Within ML-PBEsol, Ti$_3$Ga$_2$N (space group P4$_1$32) is found to have a bulk modulus B of 168 GPa.